Estimates for ideal, clean interfaces

With ML-predicted r2SCAN+rVV10, we obtain for tetragonal Pt3Ge(101) on orthorhombic Si2N2O(100) (remark: this method failed a lab check: work of separation) a work of interfacial separation of 2.28 J/m2.

Calculations on orthorhombic Rb2PtS2(013) on monoclinic TaON(11-1) with ML-predicted r2SCAN+rVV10 yield a work of interfacial separation of 1.06 J/m2.

Calculations on cubic HfW2(100) on hexagonal LaCu2(10-11) with ML-predicted r2SCAN+rVV10 yield a work of interfacial separation of 3.34 J/m2.

With ML-predicted r2SCAN+rVV10, we obtain for tetragonal Ta2B(211) on cubic CsF(100) (remark: this method failed a lab check: work of separation) a work of interfacial separation of 0.81 J/m2.

With ML-predicted r2SCAN+rVV10, we obtain for bcc Na(110) on hexagonal SrP(10-10) (remark: this method failed a lab check: work of separation) a work of interfacial separation of 0.79 J/m2.

With ML-predicted r2SCAN+rVV10, we obtain for tetragonal Zr3Te(110) on tetragonal LaCuOS(001) (remark: this method failed a lab check: work of separation) a work of interfacial separation of 3.31 J/m2.

With ML-predicted r2SCAN+rVV10, we obtain for tetragonal CrO2(100) on trigonal HfS2(0001) (remark: this method failed a lab check: work of separation) a work of interfacial separation of 0.4 J/m2.

Calculations on fluorite-type HgF2(100) on monoclinic Sb2AsS2(20-1) with ML-predicted r2SCAN+rVV10 yield a work of interfacial separation of 0.66 J/m2.